Q: What does ML-r2SCAN0 give for Al15Ga8O48RuY8 (I4mm) (remark: without LO-TO splitting)?
A: The highest optical phonon frequency at Γ is 890 cm^-1.

Q: What does ML-DFT (r2SCAN) give for the (111) surface of CsTlGeS3 (P-1)?
A: The Ead of O using r²SCAN is 1.83 eV.

Task: estimate the ML-r2SCAN+rVV10 result for Cr2HgIn2Rb2Se8 (C2/c) (temperature: 300).
Answer: direction-averaged phonon thermal conductivity of the isotopically pure crystal at room temperature from the Boltzmann transport equation with r2SCAN 0.77 W/mK

Q: What does ML-r2SCAN with HSE06's shift give for amorphous Zr0.54Ta0.39Si0.07O2.19 (remark: a learned potential made the glass; this method failed a lab check)?
A: The estimated Eg (Tauc) is 4.88 eV.

Task: estimate the ML-r2SCAN+rVV10 result for NiAl (110)/Hf-terminated SrHfO3 (101) (orthorhombic perovskite structure) (remark: this method failed a lab check).
Answer: reversible work per unit area to separate the interface into two free surfaces 1.50 J/m2

Q: What does ML-r2SCAN with HSE06's shift give for amorphous Se0.46S0.28As0.21Te0.05 (remark: a learned potential made the glass; this method failed a lab check)?
A: The estimated Eg (Tauc) is 1.53 eV.

Task: estimate the ML-r2SCAN+rVV10 result for the (110) surface of RbPTe2 (P21/c).
Answer: ionization potential (IP) 4.39 eV

Q: What does ML-r2SCAN+rVV10 give for K2OSCl4 (Cmcm)?
A: The estimated bandgap energy is 3.20 eV.

Q: What does ML-hybrid DFT (HSE06) give for As2Be3O8 (C2/c)?
A: The high-frequency dielectric constant ε∞ is 2.82.

Task: estimate the ML-DFT (r2SCAN) result for the (010) face of intermetallic SrPd2Zn5 (Immm).
Answer: electron work function 3.65 eV

Q: What does an ML model of the study of adsorption in HSE06 (starting from r2SCAN+rVV10's structures) give for the (001) face of rubidium ruthenium phosphide (RbRu2P2) (I4/mmm)?
A: The S adsorption energy (HSE06) is -0.91 eV.

Task: estimate the ML-RPBE result for the (001) face of intermetallic CaPtInSn (C2/m).
Answer: RPBE adsorption energy of CO -0.62 eV

Task: estimate the ML-DFT (r2SCAN) result for crystalline Zr3WC4 on amorphous Al2O3 with 4.5 O/nm² between them (remark: a learned potential made the glass; this method failed a lab check).
Answer: effective work function (EWF) 3.88 eV

Q: What does ML-DFT (r2SCAN) give for intermetallic SrRh11Ga (C2/m)?
A: The elastic shear modulus is 88 GPa.

Task: estimate the ML-r2SCAN with HSE06 band edges result for Zn_S in rubidium platinum sulfide (RbPt2S3) (R-3m) (in the growth that favours it most) (remark: further charges may be stable).
Answer: defect formation energy at mid-gap 2.54 eV

Q: What does ML-r2SCAN+rVV10 give for amorphous Ta0.44Al0.4Hf0.1Si0.06O2.02 (remark: a learned potential made the glass)?
A: The energy of formation from the elements is -3.14 eV/atom.

Task: estimate the ML-hybrid DFT (HSE06) result for Sr on Cs's site in Cs3BP2 (P21/c) (remark: further charges may be stable).
Answer: (0/-) thermodynamic transition level above the valence band edge 2.31 eV

Task: estimate the ML-DFT (r2SCAN) result for V_Sr^{0} in strontium bismuth chloride (Sr8Bi5Cl) (I-4) (Sr-rich).
Answer: formation energy 2.84 eV

Task: estimate the ML-DFT (r2SCAN) result for a dilute Sc impurity in molybdenum.
Answer: heat of solution ΔH_sol from the pure element -0.13 eV

Q: What does ML-DFT (r2SCAN) give for the (010) face of Ca10Ge3N12Sn (P-1)?
A: The Ead of H using r²SCAN is -0.72 eV.

Q: What does ML-HSE06 + SOC give for Al0.75Ga0.25As0.4375P0.5625/Al0.6875Ga0.3125Sb on Ge(110) (remark: this method failed a lab check)?
A: The valence band offset (first layer relative to the second layer) is -1.52 eV.

Q: What does ML-r2SCAN+rVV10 with HSE06 band edges give for Be (0001)/BN (110) (zinc blende structure)?
A: The Ec − EF at the interface is 3.05 eV.

Q: What does ML-DFT (r2SCAN) give for intermetallic WRhZn2 (P21/m)?
A: The plasma frequency is 4.65 eV.

Q: What does ML-DFT (r2SCAN) give for nitrogen trifluoride (C2/c)?
A: The static relative permittivity is 4.02.

Q: What does ML-DFT (r2SCAN) give for amorphous Hf0.71Zr0.18In0.11O1.95 (remark: a learned potential made the glass)?
A: The static relative permittivity εr is 19.8.

Q: What does ML-DFT (r2SCAN) give for the (0001) face of intermetallic Fe3In2 (R-3m)?
A: The surface energy σ is 0.94 J/m2.

Q: What does ML-r2SCAN+rVV10 with HSE06 band edges give for monolayer PdSe2 on an Au (100) electrode (remark: this method failed a lab check)?
A: The Ec − EF at the interface is 0.80 eV.

Task: estimate the ML-r2SCAN with HSE06 band edges result for P on Si's site in Pr5Si2O8(SeO3)3F (P-1) (in the growth that favours it most) (remark: further charges may be stable).
Answer: defect formation energy at mid-gap 0.34 eV

Task: estimate the ML-HSE06 + SOC result for the interface of InGaAs (In content 31.25%) with In0.875Al0.0625Ga0.0625As, coherently strained to (110)-oriented InP (remark: this method failed a lab check).
Answer: valence band offset (first layer relative to the second layer) -0.06 eV

Task: estimate the ML-DFT (r2SCAN) result for amorphous Si0.77La0.21Zn0.02O1.87 (remark: a learned potential made the glass).
Answer: static relative permittivity εr 7.49

Task: estimate the ML-r2SCAN+U and HSE06 result for F10Ni6O (P-1).
Answer: high-frequency dielectric constant ε∞ 2.57

Q: What does an ML model of a dielectric-dependent hybrid + SOC give for SrZr0.5Sn0.5O3/KNbO3 on GdScO3(001) (remark: this method failed a lab check)?
A: The conduction band offset (second layer relative to the first layer) is -3.32 eV.